Estimated by a model fitted to DFT

Imm2 Cu2SnTe3(010) on P4/mmm CoPt(001)
functional: ML-predicted r2SCAN+rVV10
work of separation (WoS): 2.2 J m-2

P63/mcm Hf5Si3(10-10) on P63/mmc Be(0001)
functional: ML-predicted r2SCAN+rVV10
work of separation (WoS): 3.5 J m-2

P$\bar{6}$m2 NbN(10$\bar{1}$0)/Pnma SrZrO$_{3}$(010) interface
functional: ML-predicted r2SCAN+rVV10
remark: this method failed a lab check: work of separation
work of separation (WoS): 1.8 J m-2

Pnma Ru$_{2}$Si(100)/Pnma MoO$_{3}$(100) interface
functional: ML-predicted r2SCAN+rVV10
remark: this method failed a lab check: work of separation
work of separation (WoS): 1.8 J m-2

Fm$\bar{3}$m Pb(100)/Fm$\bar{3}$m KCl(100) interface
functional: ML-predicted r2SCAN+rVV10
remark: this method failed a lab check: work of separation
work of separation (WoS): 0.2 J m-2

Fm$\bar{3}$m ScSe(100)/F$\bar{4}$3m GaAs(110) interface
functional: ML-predicted r2SCAN+rVV10
remark: this method failed a lab check: work of separation
work of separation (WoS): 1 J m-2

P6/mmm YSi$_{2}$(10$\bar{1}$0)/P6$_{3}$/mmc PdTe(10$\bar{1}$0) interface
functional: ML-predicted r2SCAN+rVV10
work of separation (WoS): 1.3 J m-2

Imm2 SrSi$_{6}$N$_{8}$(010)/P$\bar{3}$m1 ZrS$_{2}$(0001) interface
functional: ML-predicted r2SCAN+rVV10
work of separation (WoS): 0.3 J m-2

Pnma IrSi(101)/I$\bar{4}$2m Cu$_{2}$ZnGeSe$_{4}$(101) interface
functional: ML-predicted r2SCAN+rVV10
remark: this method failed a lab check: work of separation
work of separation (WoS): 1.4 J m-2

P63/m Nb3Se4(10-10) on Fd-3m PrMg2(110)
functional: ML-predicted r2SCAN+rVV10
work of separation (WoS): 1.8 J m-2

R-3m PtCoO2(0001) on P4/nmm ZrS(001)
functional: ML-predicted r2SCAN+rVV10
work of separation (WoS): 3.3 J m-2

Cmc2$_{1}$ WP$_{2}$(010)/P6$_{3}$/mmc Zr$_{2}$InN(10$\bar{1}$0) interface
functional: ML-predicted r2SCAN+rVV10
work of separation (WoS): 2.4 J m-2